Estimates from a network trained on simulations for materials that may not exist (not simulated directly):

K3RbSnBr5F4 (P42/m) | ML-r²SCAN+rVV10 | hole mass 5 m_e
BaCa₃ZrF₁₂ (Cm) | ML-r2SCAN meta-GGA | hole mass 14 m_e
SrMgTe2 (P3m1) | ML-r²SCAN+rVV10 | hole mass 0.9 m_e
Si₃SeCl₇ (P3m1) | ML-r²SCAN+U+rVV10 | hole mass 6 m_e
K₄Rb₂Tc₃Cl₁₂F₆ (Cc) | ML-r²SCAN+rVV10 | hole mass 19 m_e
Sr₃Bi₂Te₂S₄ (P3̄m1) | ML-r2SCAN meta-GGA | hole mass 0.9 m_e
AgV2F11 (I4/mcm) | ML-r2SCAN meta-GGA | hole mass 14 m_e
K₃SbO (P1̄) | ML-r²SCAN+rVV10 | hole mass 3 m_e